Estimated by a model fitted to DFT

formula & symmetry & system & functional & result \\
\hline
α-quartz SiO2 & - & complex of a F_O substitution and an Y_Si substitution & ML-predicted HSE06 & binding energy (positive if they attract) (F_O(-1) + Y_Si(-1) → F_O–Y_Si(-2)) 0.12 eV \\
beta-Si3N4 & P63/m & nearest-neighbor pair of a Fe interstitial and C replacing a Si atom & estimated HSE06 & binding energy (positive if they attract) (C_Si(-2) + Fe_i(-1) → C_Si–Fe_i(-3)) 2.85 eV \\
zinc-blende SiGe & - & Al_Si-Se_Ge complex, an ordered alloy & estimated HSE06 & complex binding energy for total charge +1 1.18 eV \\
monoclinic HfO2 & - & first-neighbour pair formed by an interstitial Co atom and Si substituting for Hf & surrogate HSE06 & complex binding energy for total charge -2 1.2 eV \\
tetragonal SrTiO3 & - & Ba_Sr-S_O complex & ML-estimated HSE06 & binding energy evaluated at mid-gap -0.2 eV \\
A-La2O3 & - & sulfur in place of one oxygen atom paired with yttrium on the lanthanum site & surrogate HSE06 & binding energy (attraction positive) for S_O(+2) + Y_La(0) → S_O–Y_La(+2) 0.42 eV \\
α-Al2O3 & - & single Sc atom replacing Al and a single Ta atom replacing Al on neighbouring sites & ML-HSE06 & charge-conserving binding energy for Sc_Al(0) + Ta_Al(+2) → Sc_Al–Ta_Al(+2) 0.18 eV \\
4H-SiC & - & Ca on C's site next to S on C's site & ML-predicted HSE06 & charge-conserving binding energy for Ca_C(-2) + S_C(+2) → Ca_C–S_C(0) 1.73 eV \\
wurtzite BeO & - & one Ta atom in place of a host Be atom and one Li atom in place of a host Be atom on neighbouring sites & estimated HSE06 & fixed-charge binding energy (q = +2) 1.8 eV \\
bixbyite In2O3 & - & nearest-neighbor pair of a Ni_i interstitial and Ga substituting for In & estimated HSE06 & association energy for Ga_In(0) + Ni_i(+1) → Ga_In–Ni_i(+1) 0.35 eV \\
HfZrO4 & Pc & Ca_Hf-P_O complex, an ordered alloy & estimated HSE06 & binding energy (positive if they attract) (Ca_Hf(-2) + P_O(+7) → Ca_Hf–P_O(+5)) 3.04 eV \\
wurtzite ZnO & - & Cu at a site normally held by Zn paired with substitutional Ca on the Zn site at nearest-neighbour distance & ML-estimated HSE06 & Fermi-level-dependent binding energy at the valence band's top 0.08 eV \\
wurtzite GaN & - & Te replacing a N atom beside Mg in place of one Ga atom & ML-estimated HSE06 & binding energy (positive if they attract) (Mg_Ga(-1) + Te_N(+2) → Mg_Ga–Te_N(+1)) 1.51 eV \\
zinc-blende GaP & - & Ti-on-Ga substitution as a nearest neighbour of an empty P lattice site & ML-estimated HSE06 & charge-conserving binding energy for Ti_Ga(0) + v_P(+1) → Ti_Ga–v_P(+1) 0.69 eV \\
wurtzite AlN & - & Sc_Al-Zr_Al complex & ML-estimated HSE06 & complex binding energy for total charge 0 0.35 eV \\
β-Ga2O3 & - & nearest-neighbor pair of a Li atom occupying a Ga site and a K_Ga substitution & surrogate HSE06 & charge-conserving binding energy for K_Ga(0) + Li_Ga(+1) → K_Ga–Li_Ga(+1) 2.58 eV \\
zircon, ZrSiO4 & - & silicon replacing an oxygen atom beside indium in place of one silicon atom & ML-estimated HSE06 & stabilization energy of the pair in In_Si(-1) + Si_O(0) → In_Si–Si_O(-1) 0.58 eV \\
germanium & - & substitutional N on the Ge site and Ta occupying one Ge site on neighbouring sites & estimated HSE06 & binding energy evaluated at mid-gap 1.37 eV \\
monoclinic ZrO2 & - & complex of substitutional Sr on the Zr sublattice and a N_i interstitial & ML-estimated HSE06 & neutral binding energy 3.41 eV \\
rutile GeO2 & - & substitutional La on the Ge site with substitutional Ga on the Ge site as its nearest neighbour & estimated HSE06 & binding energy associated with Ga_Ge(0) + La_Ge(+1) → Ga_Ge–La_Ge(+1) 1.02 eV \\
zinc-blende GaAs & F-43m & fluorine replacing an arsenic atom paired with oxygen at an arsenic site & surrogate HSE06 & defect-pair binding energy for F_As(0) + O_As(-1) → F_As–O_As(-1) 0.91 eV \\
c-BN & - & Mg_B-Co_i pair & ML-HSE06 & binding energy of the neutral pair 5.58 eV \\
zinc-blende ZnSe & - & vacancy left by a missing Se atom directly beside W occupying one Zn site & estimated HSE06 & binding energy associated with W_Zn(+2) + v_Se(+2) → W_Zn–v_Se(+4) -1.5 eV \\
diamond cubic Si & - & single Cl atom replacing Si and a single Sn atom replacing Si on neighbouring sites & ML-HSE06 & energy gain upon Cl_Si(+3) + Sn_Si(0) → Cl_Si–Sn_Si(+3) 0.44 eV \\
litharge-type SnO & - & Zr_Sn-V_Sn complex & surrogate HSE06 & binding energy (positive if they attract) (Zr_Sn(0) + v_Sn(-2) + h⁺ → Zr_Sn–v_Sn(-1)) 0.27 eV \\
molybdenite (MoS2) & P63/mmc & complex of a Cl_S substitution and tellurium substituting for sulfur & surrogate HSE06 & binding energy (attraction positive) for Cl_S(0) + Te_S(0) → Cl_S–Te_S(0) -0.02 eV \\
tetragonal rutile SnO2 & - & complex of Zr substituting for Sn and a Fe atom at an interstitial site & ML-predicted HSE06 & binding energy (positive if they attract) (Zr_Sn(0) + Fe_i(+1) → Zr_Sn–Fe_i(+1)) 0.23 eV \\